crystal	symmetry	system	method	result
hexagonal Sr2Mn3In	P6_3mc, #186	neutral manganese monovacancy, Mn-rich	ML-r2SCAN	defect formation energy 0.61 eV
orthorhombic PtAs2	Pnnm, #58	-	ML-r2SCAN	modulus of rigidity 86 GPa